ordered Mg1.5CdHg0.5SbTe2 in R32; ML-r2SCAN+rVV10; E_coh with spin-orbit coupling 2.5 eV/atom
La2AgAu4Ta3 in P-4m2; ML-r2SCAN meta-GGA; E_coh with spin-orbit coupling 5.0 eV/atom
VIrAu in Imm2; ML-r2SCAN meta-GGA; E_coh with spin-orbit coupling 5.1 eV/atom
Rh5Sn4 in P4mm; ML-r2SCAN meta-GGA; E_coh with spin-orbit coupling 4.7 eV/atom
ordered Sr0.5Ca0.5AgSi in Pm-3n; ML-r2SCAN+rVV10; E_coh with spin-orbit coupling 3.7 eV/atom
ZrAg3Si in C2/m; ML-r2SCAN meta-GGA; E_coh with spin-orbit coupling 4.0 eV/atom
Rh2Al3 in I4/mmm; ML-r2SCAN meta-GGA; E_coh with spin-orbit coupling 5.2 eV/atom
CoRhS4 in P2_1/c; ML-r2SCAN meta-GGA; E_coh with spin-orbit coupling 4.1 eV/atom